Surrogate-model predictions

One C atom in place of a host As atom and Ag substituting for Ga on neighbouring sites in CuAu-type InGaAs2 (an ordered alloy) was studied in ML-predicted HSE06, where its binding energy (positive if they attract) (Ag_Ga(0) + C_As(-1) → Ag_Ga–C_As(-1)) equals 0.07 eV.

Within surrogate r2SCAN, Li migration by the vacancy mechanism in SiC (P63mc) (4H, on C's site, paired with a vacancy of C, charge +1) is found to have a migration barrier of 4.23 eV.

Be on B's site next to Ga on B's site in h-BN (P63/mmc) was studied in estimated HSE06, where its Fermi-level-dependent binding energy at the conduction band's bottom equals -0.77 eV.

Within ML-predicted HSE06, a Na_Hf substitution next to Nb at a Hf site in monoclinic HfO2 (P21/c) is found to have a defect-pair binding energy for Na_Hf(-1) + Nb_Hf(+1) → Na_Hf–Nb_Hf(0) of 0.44 eV.

Within surrogate HSE06, Na on Hf's site next to P on O's site in HfSiO4 (I41/amd) is found to have a defect-pair binding energy for Na_Hf(-3) + P_O(0) → Na_Hf–P_O(-3) of 0.43 eV.

The 1NN complex of the Fe-on-Al substitution with interstitial O in wurtzite AlN (P63mc) was studied in estimated HSE06 (remark: shallow levels aren't counted), where its transition level below conduction band (+1/0) equals 4.93 eV.

Within ML-estimated HSE06, F occupying one O site adjacent to a single Nb atom replacing Al in α-Al2O3 is found to have a binding energy for F_O(+1) + Nb_Al(+2) → F_O–Nb_Al(+3) of -0.95 eV.

Within ML-predicted HSE06, a nearest-neighbor pair of W at a Hf site and a Ba_Zr substitution in HfZrO4 (Pc) (an ordered alloy) is found to have a binding energy (attraction positive) for Ba_Zr(-2) + W_Hf(-3) → Ba_Zr–W_Hf(-5) of -0.46 eV.

Within ML-estimated HSE06, the Fe_Si-K_i complex in orthorhombic Si2N2O (remark: shallow levels aren't counted) is found to have a transition level below conduction band (+1/0) of 6.15 eV.

Within ML-estimated HSE06, W on Zr's site next to interstitial Be in baddeleyite (ZrO2) is found to have a neutral binding energy of 0.48 eV.

Cu substituting for Mg paired with Y replacing a Mg atom in rock-salt MgO was studied in estimated HSE06, where its binding energy for all-neutral constituents equals 3.43 eV.

A nearest-neighbor pair of a W_Ga substitution and nickel on the gallium site in zinc-blende GaP (F-43m) was studied in ML-HSE06, where its neutral-state association energy equals 1.5 eV.

Within surrogate HSE06, the nearest-neighbour configuration of the Zn monovacancy and an extra Co atom between lattice sites in wurtzite ZnO is found to have a binding energy (positive if they attract) (v_Zn(0) + Co_i(+2) → v_Zn–Co_i(+2)) of 3.22 eV.

The first-neighbour pair formed by a single N interstitial and the La_Ga substitutional defect in wurtzite GaN (P63mc) was studied in ML-HSE06 (remark: shallow levels aren't counted), where its +3/+2 level relative to the VBM equals 0.39 eV.

The O_i defect and the Cl interstitial on neighbouring sites in diamond cubic Si (Fd-3m) was studied in surrogate HSE06, where its neutral-state association energy equals 0.65 eV.

Mg substituting for Al adjacent to Lu at a site normally held by Al in rhombohedral LaAlO3 was studied in surrogate HSE06, where its energy released by the reaction Lu_Al(+1) + Mg_Al(-1) → Lu_Al–Mg_Al(0) equals 0.26 eV.